Crystal & Space group & System & Functional & Remark & Result \\
\hline
CaAuF5 & P-1 & - & ML-r2SCAN & - & CBM effective mass 6.6 m₀ \\
P4/mmm Sr2Nb5O9(001) on Pm-3m SrTiO3(100) & - & - & ML-r²SCAN+rVV10 with HSE06 band edges & this method failed a lab check & electron Schottky barrier 0.18 eV \\
amorphous Ti0.61Sr0.23Ta0.13Si0.03O1.835 & - & - & an ML model of a learned potential & - & volumetric mass density 4.85 g/cc \\
CsSnBi(21-30) surface & P6_3mc & from the bulk band edges & ML-HSE06 & - & ionization energy 2.88 eV \\
amorphous SiO2/HfO2 with an oxide layer of 75% Ho and 25% Ta & - & - & ML-r2SCAN & a learned potential made the glass; this method failed a lab check; the HfO2 is largely crystalline & threshold voltage shift -0.235 V \\
CuPd(110) on MgF2(110) (rutile structure) & - & - & ML-r²SCAN+rVV10 with HSE06 band edges & - & electron Schottky barrier 3.24 eV \\
CaTiO3 & R3c & - & ML-r2SCAN & - & direction-averaged coefficient of linear thermal expansion (CLTE) at 300 K 9.2 ppm/°C \\
Y5SiIrSe2S2 & Pmmm & - & ML-r2SCAN & - & bulk elastic modulus 81 GPa \\
In3Au2P4(100) surface & Pbca & - & ML-RPBE & - & RPBE adsorption energy of N 0.75 eV \\
Na2PtO2 (001)/MnF2 (110) interface & - & - & ML-r²SCAN+rVV10 & this method failed a lab check & ideal work of separation 0.77 J m-2 \\
Ba2SbAsSe4F2 & P2_12_12_1 & temperature: 300 K & ML-r2SCAN & - & κL (isotopically pure) 0.59 W/m-K \\
Rb2MgNp2S6 & C2/m & S vacancy & ML-DD-RSH-CAM & further charges may be stable & E(0/+) - E_VBM 2.63 eV \\